Q: What does ML-DFT-r2SCAN give for Pd14CuAl in No. 38?
A: The real part of the relative permittivity at 633 nm is -13.5.

Q: What does ML-DFT-r2SCAN give for In6Cu5Ge4O2F3 in C2/m?
A: The real part of the relative permittivity at 633 nm is 3.2.